A fitted model's guesses

Sr₄TeSe₄O₃ (F-43m, No. 216) | ML-r2SCAN+rVV10 | mh: 1.31 m0
C10H12O4N2 (P-1) | ML-r2SCAN+rVV10 | mh: 6.5 m0
potassium chlorite (Cmcm, No. 63) | ML-r2SCAN | mh: 2.49 m0
Ba₂Zn₂Se₅ (Pnma, No. 62) | ML-r2SCAN+rVV10 | mh: 1.03 m0